formula & theory & remark & work of separation W_sep without relaxation [J/m2] \\
\hline
crystalline Zn on an a-Al2O3 substrate, with 2 O/nm² at the interface & ML-r2SCAN & a learned potential made the glass & 1.8 \\
AlIr on an a-Al2O3 substrate, with 2 O/nm² at the interface & ML-r2SCAN & a learned potential made the glass & 2.9 \\
crystalline MoOs on an a-Al2O3 substrate, with 4.5 O/nm² at the interface & ML-r2SCAN & a learned potential made the glass & 2.0 \\
crystalline Zr3TiN4 on amorphous ZrO2 with 2 O/nm² between them & ML-r2SCAN & a learned potential made the glass & 4.3 \\
Pt3Ta on an a-SiO2 substrate & ML-r2SCAN & a learned potential made the glass & 0.6 \\
largely disordered SrZr on an a-HfO2 substrate & ML-r2SCAN & a learned potential made the glass & 3.3 \\
Ir3Al on an a-HfO2 substrate & ML-r2SCAN & a learned potential made the glass & 2.6 \\
HfY on an a-Al2O3 substrate & ML-r2SCAN & a learned potential made the glass & 3.7 \\